Output of a DFT surrogate

Se20H19NO4Te (P1, no. 1) by ML-r2SCAN+rVV10 => estimated E_g^dir 1.62 eV
AlLaCaGeO6 (F-43m, no. 216) by ML-DFT-r2SCAN => estimated E_g^dir 4.47 eV
Cu2NpO10S2 (P21/c, no. 14) by ML-DFT-HSE06 => estimated E_g^dir 3.36 eV
Rb3Ba2Mo2O12As (P21/m, no. 11) by ML-r2SCAN0 => estimated E_g^dir 6.55 eV
RuScFeO5 (Pbca, no. 61) by ML-r2SCAN+U => estimated E_g^dir 0.80 eV
ZnCe3Li4As4N2 (R-3m, no. 166) by ML-DFT-r2SCAN => estimated E_g^dir 0.64 eV
Ga3TaSr2BaGe2O14 (P21, no. 4) by ML-DFT-r2SCAN => estimated E_g^dir 4.25 eV
AuAg3O2 (I4132, no. 214) by ML-DFT-r2SCAN => estimated E_g^dir 0.63 eV
SrCl3 (R-3m, no. 166) by ML-DFT-r2SCAN => estimated E_g^dir 2.51 eV
KRbF3 (R-3, no. 148) by ML-r2SCAN+rVV10 => estimated E_g^dir 1.96 eV
Cs2HfI4Br2 (C2/m) by ML-vdW-DF-cx => estimated E_g^dir 2.12 eV
Cd2Ta2O7 (cadmium pyrotantalate) (C2/m, no. 12) by ML-DFT-HSE06 => estimated E_g^dir 5.05 eV
Zn3Ba5S8 (I-4m2, no. 119) by ML-DFT-HSE06 => estimated E_g^dir 2.91 eV
PuCuCl6 (C2/m, no. 12) by ML-DFT-HSE06 => estimated E_g^dir 2.42 eV
U3MnTl6Cl22 (P-3m1) by ML-r2SCAN+U => estimated E_g^dir 1.11 eV
PdCd3Ca3O8 (R-3m, no. 166) by ML-DFT-r2SCAN => estimated E_g^dir 1.81 eV